Estimated by a model fitted to DFT

a K2PtCl6 (111) [Fm-3m]/PbI2 (0001) [P63mc] [4H polytype] junction was studied in ML-r2SCAN+rVV10, where its separation work equals 0.17 J m-2.

a Nb3Sn (110) [Pm-3n]/TiIr3 (100) [Pm-3m] junction was studied in ML-r2SCAN+rVV10, where its separation work equals 5.64 J m-2.

P-4m2 HgCdTe2(001) [zincblende (100)] on Fm-3m GeTe(100) was studied in ML-r2SCAN+rVV10, where its separation work equals 0.29 J m-2.

Within ML-r2SCAN+rVV10, a TaN (11-20) [P-62m]/Ru (0001) [P63/mmc] junction is found to have a separation work of 3.13 J m-2.